* Pb2In2S5 (C2/m), Pb interstitial (Pb_{i}): ML-r2SCAN with HSE06 band edges (remark: further charges may be stable) (1+/0) CTL above the VBM 1.37 eV
* Ir (Fm-3m), dilute Sc solute: ML-r2SCAN impurity solution energy relative to its pure element -2.41 eV